Throughout this document, values are a machine-learned model's estimates of what the named functional would produce, not calculations or measurements. Some random noise has been added.

Using ML-predicted HSE06, we find that the binding energy (energy released when two neutral defects form a neutral pair) for an extra O atom on the monolayer and Ag substituting for W side by side in monolayer WSe2 is about 0.8 eV.
For Ru at a site normally held by B adjacent to Te substituting for As in zinc-blende BAs, the neutral-pair binding energy expected from ML-predicted HSE06 is 0.6 eV.
The ML-predicted HSE06 data give the pair binding energy for the nearest-neighbour pair of N at a site normally held by S and substitutional W on the Mo site in MoS2 (P63/mmc) (remark: all defects neutral) as 0.60 eV.
Method: ML-predicted HSE06; property: pair binding energy (neutral charge states, negative if unbound); structure: the nearest-neighbour pair of an extra S atom on the monolayer and one Cr atom adsorbed on the sheet in monolayer WS2; value: 4.2 eV.
The ML-predicted HSE06 number for the binding energy (neutral pair relative to its separate neutral parts, positive if bound) of the Fe_Si substitutional defect and the C interstitial side by side in SiC (F-43m) is 2.1 eV.
